# A fitted model's guesses for known or invented materials (not first-principles results)

Ba4Nb7RuO24 (Pnma, No. 62); ML-HSE06, on the structure from r2SCAN+U; optical dielectric constant ε∞ calculated with HSE06: 5.07
RhIn deposited on InAs(110); ML-r2SCAN with HSE06 band edges (remark: this method failed a lab check); n-SBH: -0.36 eV
SrV3 (R-3m, No. 166); ML-r2SCAN; predicted band-gap energy: 0.00 eV
K7Hf3PaVO14 (P3); ML-r2SCAN; CBM effective mass: 15.7 m₀
Sr3SeO6 (P21/c), Cl on O's site; ML-r2SCAN with HSE06 band edges (remark: further charges may be stable); trap level Et − Ev (0/−): 3.26 eV
amorphous Ga7Al7Se64Te22; an ML model of a learned potential; mass density ρm: 4.60 g/cm^3
Sc2TaC2 (P3m1, No. 156); ML-r2SCAN; bulk modulus B: 136 GPa
Ge12H14N2S6 (C2/m, No. 12); ML-r2SCAN+rVV10; mh*: 1.30 m₀
Nb2VSe2S4 (R3m, No. 160); ML-r2SCAN; bulk modulus B: 36.7 GPa
Ca2AsI(10-14) on Sr2SnS4(010); ML-r2SCAN+rVV10 (remark: this method failed a lab check); W_sep: 0.71 J/m²
TaNb2Te4S2 (P3m1, No. 156); ML-r2SCAN+rVV10; plasma energy: 1.58 eV
Cu3Au(111)/rock salt-type NaCl(110) interface; ML-r2SCAN+rVV10 with HSE06 band edges; n-SBH: 2.94 eV
Ge0.28125Si0.71875/Ge0.5Si0.5 heterojunction, (001) orientation, at the in-plane lattice constant of Si0.25Ge0.75; ML-HSE06 + SOC (remark: this method failed a lab check); VBO (Si0.71875Ge0.28125 − Si0.5Ge0.5): -0.10 eV
amorphous Sr0.6Ho0.4O1.2 on Ga2AsSb; ML-r2SCAN with hybrid band edges (remark: a learned potential made the glass; this method failed a lab check; 4f levels left out); electron tunneling barrier: 1.88 eV
(100) CrVF6 surface (C2/m, No. 12), from the bulk band edges; ML-HSE06; ionisation energy: 8.33 eV
In0.8125Ga0.1875As0.5625P0.4375/Al0.9375Ga0.0625As on InP(001); ML-HSE06 + SOC (remark: this method failed a lab check); CBO (Al0.9375Ga0.0625As − In0.8125Ga0.1875As0.5625P0.4375): 0.57 eV
Hf2ZrNb2Zn6Co (P-4m2); ML-r2SCAN; bulk modulus B: 135 GPa
(10-1) SrLaCuRuO6 surface (Pc, No. 7), from the bulk band edges; ML-HSE06; ionisation energy: 6.23 eV
Fm-3m NaBr(100) on F-43m BeSe(111)B, fit 4; ML-r2SCAN+rVV10 (remark: this method failed a lab check); W_sep: 0.49 J/m²
Ba2InSn2 (C2/m, No. 12); ML-r2SCAN; plasma energy: 1.23 eV
ZnBiF5 (P-1); ML-r2SCAN; predicted band-gap energy: 4.86 eV
C14H13NO6 (P-1, No. 2); ML-r2SCAN+rVV10; CBM effective mass: 8.6 m₀
NaGdTiO4 (P4/nmm); ML-r2SCAN (remark: without LO-TO splitting); highest Γ-point phonon frequency: 879 cm-1
melt-quenched amorphous Te76Se14Nb10; ML-r2SCAN with HSE06's shift (remark: a learned potential made the glass; this method failed a lab check); predicted Tauc gap energy ET: 0.64 eV
Mg2Zn2Se3S (Imm2); ML-HSEsol; predicted band-gap energy: 3.08 eV
Al0.1875Ga0.8125As/In0.125Al0.375Ga0.5As0.4375P0.5625 on GaAs(001); ML-HSE06 + SOC (remark: this method failed a lab check); CBO (In0.125Al0.375Ga0.5As0.4375P0.5625 − Al0.1875Ga0.8125As): 0.09 eV
YPO4(100)/Nb2O5(100) heterojunction; ML-r2SCAN+rVV10 with HSE06 band edges; VBO (YPO4 − Nb2O5): -0.27 eV
Pnnm FeP2(101) on Fm-3m Co2FeSi(100); ML-r2SCAN+rVV10 (remark: this method failed a lab check); W_sep: 4.73 J/m²
ordered Al0.875Ga0.125P (Pna21, No. 33), C dopant on a P site; ML-HSE06 (remark: further charges may be stable); trap level Et − Ev (+/0): 0.01 eV
Ba3Hf3MgCd2Te12 (P-1, No. 2); ML-r2SCAN+rVV10; mh*: 0.62 m₀
MnV2Se4 (C2/m, No. 12); ML-r2SCAN and PBEsol+U; ε(0): 23.1
amorphous Sn51Si49 oxide; ML-r2SCAN (remark: a learned potential made the glass); static dielectric constant ε0: 8.3